orthorhombic LaCrO3(100) with a tetragonal RbN3(100) overlayer was studied in ML-r²SCAN+rVV10 with HSE06 band edges, where its valence-band offset (RbN<sub>3</sub> minus LaCrO<sub>3</sub>) equals -0.93 eV.
F-43m DyNiSb(110) with a Pmn2<sub>1</sub> Cu<sub>2</sub>CdSiS<sub>4</sub>(010) overlayer was studied in ML-r²SCAN+rVV10 with HSE06 band edges (remark: 4f levels left out), where its valence-band offset (Cu<sub>2</sub>CdSiS<sub>4</sub> minus DyNiSb) equals -1.40 eV.